Estimates, from a fitted model

For each compound: ML-estimated elastic constant C11 [GPa]; ML-estimated bulk modulus B [GPa]; ML-estimated Debye temperature θ_D [K]
K₃AgMo₂O₈ is 60, 35.4, 243
Mg₀.₉₉Mn₀.₀₁O₂H₂ is 159, 40.8, 576
Rb2SeBr6 is 22.1, 16.1, 138
AlGa₀.₉₈In₀.₀₂As₂ is 114, 74, 355
Ba₀.₉Tl₀.₁S is 78, 45.0, 222
Ca₆SeS₅ is 120, 60, 409
NbHg is 222, 133, 259
Zn₅Zr₄S₁₃ is 90, 52, 286
CsTa₃Se₂S₁₂ is 46.2, 21.1, 180
Yb6Ti4SeO16 is 286, 179, 457
Mo₀.₉₄Pt₀.₀₆ (Im3̄m, no. 229) is 422, 281, 412
Sr₅SiBr₄O₁₃ is 83, 51, 293
Ca₀.₈Ba₀.₂In₂P₂ is 108, 59, 290
Fe₂.₉₂₅Cd₀.₀₈₁Mg₀.₀₅₅₂Zn₀.₀₁₃₈Al₁.₉Si₃O₁₂ is 300, 178, 697
TbVS₀.₀₃O₃.₉₇ is 237, 129, 421
Nb₀.₃₂Mo₀.₆₈ (Im3̄m, no. 229) is 375, 240, 384
KLiSeO₄ is 50, 28.0, 312
Te₀.₈₈Mo₀.₁₂ is 46.0, 25.1, 142
SrNiC₂O₆ is 194, 91, 478
NiWO2 is 337, 216, 403
Cr₂Se is 126, 91, 290
SrCl0.9Bi0.1F (P4/nmm) is 88, 54, 284
Cu0.94Pd0.06 is 184, 145, 336
Sm₁.₇₈In₀.₂₂O₃ is 224, 145, 386
Cd₂PI is 57, 37.4, 166
ScCoSn is 171, 108, 356
CSe is 9.5, 6.6, 123
EuTi₀.₈₉Nb₀.₁₁O₃ is 310, 180, 518
Cd₂Sn is 67, 45.9, 176
Ni₂FeZr is 190, 148, 351
Al₀.₈Co₆.₀₇K₀.₂₅W₀.₈₈ is 246, 184, 375
TaIF10 is 22.2, 13.4, 183